Values estimated by a neural network for possibly hypothetical materials

Within ML-HSE06, SrBMnHfO6 in P1, No. 1 is found to have an ε_inf of 3.87.
Within ML-HSE06, UNbFe3P12PbO39 in Cc is found to have an ε_inf of 2.91.
Within ML-HSE06, Si3As2Se3 in C2, No. 5 is found to have an ε_inf of 7.54.
PbSnP4N8 in Cm, No. 8 was studied in ML-r²SCAN, where its high-frequency dielectric constant ε_∞ (r2SCAN) equals 5.37.
BaCdAs2O7 in P-1, No. 2 was studied in ML-r²SCAN, where its ε_inf equals 3.22.
Within ML-r²SCAN and r²SCAN+rVV10, CdAl2Br8 in C2/m is found to have an ε_inf of 3.17.
Within ML-r²SCAN, BaInBO4 in Cm, No. 8 is found to have an ε_inf of 3.31.
Within ML-HSE06, ZnAlAsS in I2_12_12_1, No. 24 is found to have an ε_inf of 6.65.
CuInHfTe2S in Cmcm, No. 63 was studied in ML-r²SCAN, where its high-frequency dielectric constant ε_∞ (r2SCAN) equals 15.9.
SrCaZr2O6 in Imm2, No. 44 was studied in ML-r²SCAN, where its ε_inf equals 4.21.
Li6TiRu2Br6F12 in P21/c was studied in ML-r²SCAN, where its high-frequency dielectric constant ε_∞ (r2SCAN) equals 3.47.
Cd16Te3Se9S4 in R3m, No. 160 was studied in ML-r²SCAN, where its high-frequency dielectric constant ε_∞ (r2SCAN) equals 6.70.
C13H22O in P21 was studied in ML-r²SCAN, where its ε_inf equals 2.44.
Within ML-r²SCAN, KPaO3 in Pccn, No. 56 is found to have a high-frequency dielectric constant ε_∞ (r2SCAN) of 3.87.
Within ML-r²SCAN, Na2La2Ag(BO3)3 in Ima2, No. 46 is found to have an ε_inf of 3.32.
Within ML-r²SCAN, Ag8SeSO6 in P-3, No. 147 is found to have a high-frequency dielectric constant ε_∞ (r2SCAN) of 7.18.
Mg5Zn3Cd6Te12S2 in P-1, No. 2 was studied in ML-r²SCAN, where its ε_inf equals 6.29.
Ca2BeCdGa2Si2P6 in P-1 was studied in ML-r²SCAN, where its high-frequency dielectric constant ε_∞ (r2SCAN) equals 10.5.
CrMnFeAl3Si3 in C2/m was studied in ML-r²SCAN, where its ε_inf equals 23.4.
Ba2MgH2Br4 in P-1 was studied in ML-HSE06, where its ε_inf equals 3.50.
Within ML-r²SCAN, molybdenum triselenide in Pnma, No. 62 is found to have a high-frequency dielectric constant ε_∞ (r2SCAN) of 11.6.
Bi2FeGaO6 in Pc was studied in ML-r²SCAN+U and HSE06, where its ε_inf equals 5.63.
Ag3CuSe2 in I4132 was studied in ML-r²SCAN0, where its ε_inf equals 9.8.
Within ML-r²SCAN, La4TbSmTa6S24 in C2/c, No. 15 is found to have an ε_inf of 7.25.
Ba3Gd4O9 in P3 was studied in ML-r²SCAN0, where its ε_inf equals 3.58.
Ag8Cd4ZrSi3S16 in I-4m2, No. 119 was studied in ML-r²SCAN and r²SCAN+rVV10, where its ε_inf equals 6.07.
Within ML-r²SCANh, antifluorite sodium monoxide is found to have an ε_inf of 2.62.
SiAs2Se5 in C2, No. 5 was studied in ML-r²SCAN and r²SCAN+rVV10, where its ε_inf equals 7.10.
Within ML-HSE06, Na5EuTaP4 in Cc is found to have an ε_inf of 6.10.
Zn11SnTe8Se4 in P1 was studied in ML-r²SCAN, where its high-frequency dielectric constant ε_∞ (r2SCAN) equals 8.1.
Within ML-HSE06, BaAu3GaS4 in C2/m, No. 12 is found to have an ε_inf of 5.92.
Within ML-HSE06, InGaS3 in Ama2, No. 40 is found to have an ε_inf of 5.34.